Formula	Functional	ρ [g/cm^3]
glassy Si0.51La0.4Ta0.09Ox	an ML model of a learned potential	4.59
glassy Se0.51As0.31Ga0.09Te0.09	an ML model of a learned potential	4.53
glassy Te0.37As0.22Sb0.18Bi0.13Se0.1	an ML model of a learned potential	5.64
glassy Si0.69Ta0.21Al0.1Ox	an ML model of a learned potential	3.22
amorphous Ge17Si8Se56Te19	an ML model of a learned potential	4.09
glassy Se0.58As0.26Sb0.16	an ML model of a learned potential	4.62
glassy As0.28Te0.25Se0.21S0.2Sb0.06	an ML model of a learned potential	4.48
glassy Zn0.61Si0.27Y0.12Ox	an ML model of a learned potential	3.85
glassy Se0.43Ge0.4Si0.14Sb0.03	an ML model of a learned potential	4.26
glassy Si0.96Al0.04Ox	an ML model of a learned potential	2.18
amorphous Y53Mg39Si8 oxide	an ML model of a learned potential	4.28
melt-quenched amorphous Sr0.88Ga0.08Ge0.04	an ML model of a learned potential	4.39
amorphous Y48Si45Al7 oxynitride with 10% N	an ML model of a learned potential	3.93
glassy Te0.52Al0.39La0.09Ox	an ML model of a learned potential	4.29
glassy silicon scandium aluminum lanthanum oxynitride (Si0.51Sc0.26Al0.13La0.1O1.255N0.334)	an ML model of a learned potential	3.39
glassy La0.3Si0.3Sc0.29Ta0.11Ox	an ML model of a learned potential	4.86
glassy Ge0.87Ta0.13Ox	an ML model of a learned potential	3.70
glassy Ta0.44Si0.33Y0.23Ox	an ML model of a learned potential	5.30
glassy Se0.39Sb0.32Ge0.15Ga0.14	an ML model of a learned potential	5.25
glassy silicon aluminum lanthanum oxynitride (Si0.76Al0.17La0.07O1.04N0.56)	an ML model of a learned potential	3.00
glassy GaAlYOx (Ga:Al:Y = 74:16:10)	an ML model of a learned potential	4.20
glassy Ge0.59Sr0.41Ox	an ML model of a learned potential	4.03
glassy silicon lanthanum oxynitride (Si0.7La0.3O1.715N0.09)	an ML model of a learned potential	3.61
amorphous Ge20Si12Te31S37	an ML model of a learned potential	3.59
glassy S0.34As0.27Ge0.23Si0.16	an ML model of a learned potential	3.25
amorphous Si75Mg17Ti8 oxide	an ML model of a learned potential	2.33
glassy silicon strontium yttrium oxynitride (Si0.51Sr0.44Y0.05O1.116N0.279)	an ML model of a learned potential	3.68
amorphous Al-Sr-O-N (cation ratio Al:Sr = 71:29, N/(N+O) = 0.05)	an ML model of a learned potential	3.40
amorphous Ge15Sb18Se67	an ML model of a learned potential	4.55
glassy lanthanum scandium oxynitride (La0.89Sc0.11O1.167N0.222)	an ML model of a learned potential	5.56
amorphous Ga26Te33Se41	an ML model of a learned potential	4.96
amorphous Si80Nb13La7 oxide	an ML model of a learned potential	2.71